Estimated by a model fitted to DFT

Crystal, Functional, Remark, Result
CdCN2(01-12) with a Nb3Au(110) overlayer, surrogate r²SCAN+rVV10, this method failed a lab check: work of separation, work of interfacial separation 2.5 J/m2
Pm-3m VIr3(111) on C2/c Ta2O5(110), surrogate r²SCAN+rVV10, this method failed a lab check: work of separation, work of interfacial separation 1.5 J/m2
I4mm BaSrTi2O6(100) [perovskite (110)] on P-4m2 CdZnTe2(100) [zincblende (110)], surrogate r²SCAN+rVV10, -, work of interfacial separation 0.7 J/m2
NaMgAs(001) with a BaZrN2(001) overlayer, surrogate r²SCAN+rVV10, -, work of interfacial separation 1.2 J/m2
Pbcn FeAl3Si2(001) on P63/mmc V2GaC(0001), surrogate r²SCAN+rVV10, -, work of interfacial separation 4.1 J/m2
Ti(0001) coating on MgTiO3(0001) (ilmenite type), surrogate r²SCAN+rVV10, this method failed a lab check: a work of adhesion's change between two substrates, work of separation (WoS) 2.5 J/m2
cubic C(110) with a HfTe2(0001) overlayer, surrogate r²SCAN+rVV10, this method failed a lab check: work of separation, work of interfacial separation 0.5 J/m2
WO3(001) with a SnO(001) overlayer, surrogate r²SCAN+rVV10, -, work of interfacial separation 0.6 J/m2
Ca3SiO(100) with a Ru(10-11) overlayer, surrogate r²SCAN+rVV10, this method failed a lab check: work of separation, work of interfacial separation 2 J/m2
bcc W(100) with a LaZn5(11-21) overlayer, surrogate r²SCAN+rVV10, -, work of interfacial separation 3.7 J/m2
Sb(0001) coating on SrMoO3(110) (cubic perovskite type), surrogate r²SCAN+rVV10, "this method has passed no lab check, and failed one on pairs that react", work of separation (WoS) 0.5 J/m2
Fm-3m Au(110) on F-43m NbFeSb(110), surrogate r²SCAN+rVV10, this method failed a lab check: work of separation, work of interfacial separation 2.8 J/m2
P63/mmc Be(0001) on P-3m1 AgScSe2(0001), surrogate r²SCAN+rVV10, this method failed a lab check: work of separation, work of interfacial separation 1.3 J/m2
Ce(111) coating on LiF(001) (rock salt type), surrogate r²SCAN+rVV10, this method failed a lab check: a work of adhesion's change between two substrates, work of separation (WoS) 0.5 J/m2
Se(10-10) with a Tm2O2S(0001) overlayer, surrogate r²SCAN+rVV10, -, work of interfacial separation 0.4 J/m2
Fm-3m LiBr(100) on P-3m1 SnS2(0001), surrogate r²SCAN+rVV10, -, work of interfacial separation 0.2 J/m2